Surrogate-model predictions.

## LaY2Bi3TeO12 in P2_12_12_1
ML-r²SCAN results
maximum harvesting FOM (e31,f)²/(ε_0ε_r): 1.24 GPa

## BaCoNpO5 in C2/c
ML-r2SCAN+U results
electron DOS mass mde: 3.0 m0